Machine-learning estimates, not calculations

Yᵢ migration in GeO₂ [No. 136] (rutile, q = +3) was studied in ML-r2SCAN, where its migration barrier equals 0.91 eV. Within ML-estimated HSE06, Luᵢ migration in Y₂O₃ [No. 206] (bixbyite, q = +3) is found to have a migration barrier of 1.92 eV. Taᵢ migration in AlAs [No. 216] (zinc-blende, q = +5) was studied in estimated HSE06, where its migration barrier equals 2.4 eV. Tiᵢ migration in SiC [No. 216] (3C, q = +1) was studied in ML-estimated r2SCAN, where its migration barrier equals 2.16 eV. Within surrogate r2SCAN, Tiᵢ migration in Si [No. 227] (diamond-cubic, q = -1) is found to have a migration barrier of 1.64 eV. Within ML-predicted HSE06, W migration by the interstitial mechanism in HfO2 [P21/c] (monoclinic, charge +6) is found to have a migration barrier of 2.47 eV. Znᵢ migration in ZrO₂ [No. 137] (tetragonal, q = +2) was studied in ML-predicted r2SCAN, where its migration barrier equals 1.74 eV. Within estimated HSE06, Hᵢ migration in LaAlO₃ [No. 167] (rhombohedral, q = +1) is found to have a migration barrier of 0.47 eV. Within ML-HSE06, Ruᵢ migration in BN [No. 216] (zinc-blende, q = +1) is found to have a migration barrier of 1.84 eV. Mnᵢ migration in AlN [No. 186] (wurtzite, q = +3) was studied in estimated HSE06, where its migration barrier equals 2.26 eV. Siᵢ migration in HfZrO₄ [No. 7] (ordered ferroelectric, q = 0) was studied in surrogate r2SCAN, where its migration barrier equals 1.24 eV. Vacancy-mediated Si diffusion on the O sublattice in LiTaO₃ [No. 161] (rhombohedral, q = +2) was studied in estimated HSE06, where its migration barrier equals 2.31 eV. Within ML-estimated r2SCAN, Feᵢ migration in HfSiO₄ [No. 141] (zircon-type, q = +1) is found to have a migration barrier of 0.44 eV. Within ML-estimated r2SCAN, Mnᵢ migration in Cu₂O [No. 224] (cuprite, q = +2) is found to have a migration barrier of 0.44 eV. Within ML-r2SCAN, vacancy-mediated Bi diffusion on the Zr sublattice in ZrN [No. 225] (rock-salt) is found to have a migration barrier of 3.87 eV. Within ML-HSE06, vacancy-mediated Cl diffusion on the O sublattice in BeO [No. 186] (wurtzite, q = +3) is found to have a migration barrier of 2.8 eV.